Estimated by a model fitted to DFT

| compound | method | work of separation [J/m²] |
|---|---|---|
| film of rhombohedral RbSmO₂ (101̄4) on rhombohedral BiFeO₃ (112̄0) | estimated r²SCAN+rVV10 | 1.3 |
| film of fcc Al (110) on hexagonal Sr (101̄1) | estimated r²SCAN+rVV10 | 1.7 |
| film of tetragonal Ta₄N₅ (100) on hexagonal PtSb (101̄0) | estimated r²SCAN+rVV10 | 1.4 |
| P63/mmc GaS(0001) on Fm-3m Rb2TeCl6(111) | estimated r²SCAN+rVV10 | 0.2 |